Rough figures, taken from calculations and perturbed at random

When a substitutional Sn impurity paired with a substitutional P impurity in diamond (C) is calculated with approximate HSE06 hybrid DFT (remark: P_C–Sn_C(-1) may not be converged), the (+/−) defect level below the bottom of the conduction band is 0.73 eV.

We ran approximate HSE06 hybrid DFT on an O self-interstitial paired with an interstitial H atom in monoclinic HfO2 and found that its (+/−) defect level below the bottom of the conduction band is 3.41 eV.

When Hf-site Ti paired with Hf-site Sc in ordered Hf0.5Zr0.5O2 (Pc) (atomically ordered alloy) is calculated with approximate HSE06 hybrid DFT, the (0/−) defect level below the bottom of the conduction band is 4.25 eV.

When a N self-interstitial paired with Ga-site C in wurtzite GaN (P63mc) is calculated with approximate HSE06 hybrid DFT, the donor ionization energy (+/0) is 2.5 eV.

We ran approximate HSE06 hybrid DFT on Sc on Mg's site next to Ti on Mg's site in MgO (Fm-3m) and found that its (2+/+) defect level below the bottom of the conduction band is 2.57 eV.

When Ga-site Mg paired with Ga-site Ca in monoclinic Ga2O3 is calculated with approximate HSE06 hybrid DFT (remark: the host may rearrange around Ca_Ga–Mg_Ga(+1)), the donor ionization energy (+/0) is 3.88 eV.

We ran approximate HSE06 hybrid DFT on an Al vacancy defect paired with Al-site Ga in θ-Al2O3 (C2/m) and found that its (−/2−) defect level below the bottom of the conduction band is 5.23 eV.

When N-site O paired with N-site C in hexagonal BN is calculated with approximate HSE06 hybrid DFT, the donor ionization energy (+/0) is 4.43 eV.